| compound | space group | theory | εs |
|---|---|---|---|
| Ac(SeO3)F | P2_1/c, monoclinic | ML-r²SCAN | 11.1 |
| Ra2CrO5 | C2/m, monoclinic | ML-r²SCAN | 11.4 |
| Gd2MgSiO6 | P2_1/c, monoclinic | ML-r²SCAN | 17.8 |
| K2Ni3O4 | Fddd, orthorhombic | ML-r²SCAN | 8.5 |
| Zn2TeO | P-4m2, tetragonal | ML-r²SCAN | 13.8 |
| BaAlO2I | Pnma, orthorhombic | ML-HSE06+D3 | 9.6 |
| Na2PtF6 | P4_2/mnm, tetragonal | ML-r²SCAN | 4.20 |
| Sc6InGaS12 | P-1, triclinic | ML-r2SCAN+rVV10 | 18.4 |